A fitted model's guesses for materials that may not exist (not first-principles results):

With ML-r2SCAN, we obtain for Pt4Zn5Al2 [#65] a daylight through a 10 nm film of 35 %.

With ML-r2SCAN, we obtain for MnCuGaIn [#47] a daylight through a 10 nm film of 21 %.

Calculations on ScMg5Ag4 [#123] with ML-r2SCAN yield a daylight through a 10 nm film of 25 %.

With ML-r2SCAN, we obtain for LuMg10Rh6Au2 [#139] a daylight through a 10 nm film of 30 %.

Calculations on Lu4Sc7Ge6 [#229] with ML-r2SCAN yield a daylight through a 10 nm film of 26 %.

Calculations on Fe4AgB3 [#47] with ML-r2SCAN yield a daylight through a 10 nm film of 26 %.

Calculations on Ti9FeSi3Ni5Pt18 [#1] with ML-r2SCAN yield a daylight through a 10 nm film of 15 %.

With ML-r2SCAN, we obtain for SrMg11Cu [#5] a daylight through a 10 nm film of 25 %.

With ML-r2SCAN, we obtain for CaLa2Au2 [#127] a daylight through a 10 nm film of 42 %.

Calculations on Sc3Ti2Zr3 [#71] with ML-r2SCAN yield a daylight through a 10 nm film of 28 %.

With ML-r2SCAN, we obtain for Mn4CoPd3 [#38] a daylight through a 10 nm film of 20 %.

With ML-r2SCAN, we obtain for Ge3Te2S [#12] a daylight through a 10 nm film of 8.7 %.

Calculations on Y2FePd3Si4 [I-42m] with ML-r2SCAN yield a daylight through a 10 nm film of 32 %.

Calculations on Al2V3Fe [#194] with ML-r2SCAN yield a daylight through a 10 nm film of 19 %.

Calculations on Y6Pd16Se10S3 [#119] with ML-r²SCAN+rVV10 yield a daylight through a 10 nm film of 37 %.

Calculations on Sr2BaPt [Cmcm] with ML-r²SCAN+rVV10 yield a daylight through a 10 nm film of 49 %.

Calculations on La3Ca [Pmmm] with ML-r2SCAN yield a daylight through a 10 nm film of 27 %.

Calculations on V2Ni3Pt4 [#12] with ML-r2SCAN yield a daylight through a 10 nm film of 8.5 %.

With ML-r2SCAN, we obtain for Rb3Na2IrO6 [#121] a daylight through a 10 nm film of 70 %.

Calculations on ScW2Mn9 [#166] with ML-r2SCAN yield a daylight through a 10 nm film of 17 %.

With ML-r2SCAN, we obtain for TmPt2 [#227] a daylight through a 10 nm film of 16 %.

Calculations on YGa2Sc2 [I4/mmm] with ML-r2SCAN yield a daylight through a 10 nm film of 35 %.

Calculations on Ca3Zn2In3Ga8Pd2 [#166] with ML-r2SCAN yield a daylight through a 10 nm film of 17 %.

With ML-r2SCAN, we obtain for CaNaScGe2 [#187] a daylight through a 10 nm film of 27 %.

With ML-r2SCAN, we obtain for HfIrAl [P-62m] a daylight through a 10 nm film of 22 %.

With ML-r2SCAN, we obtain for MoNi4Pt3 [#139] a daylight through a 10 nm film of 12 %.

Calculations on Ba2SrCu3O6 [P4/mmm] with ML-r2SCAN yield a daylight through a 10 nm film of 82 %.

Calculations on HfRh2Zn [#225] with ML-r2SCAN yield a daylight through a 10 nm film of 35 %.

Calculations on Mn2GaSe4 [#227] with ML-r2SCAN yield a daylight through a 10 nm film of 66 %.

With ML-r²SCAN+U, we obtain for CSn2IrO8 [#58] a daylight through a 10 nm film of 84 %.

Calculations on Zn8Ga6Cu12Ag [#15] with ML-r2SCAN yield a daylight through a 10 nm film of 20 %.

With ML-r2SCAN, we obtain for Cr3Re2C4 [#164] a daylight through a 10 nm film of 17 %.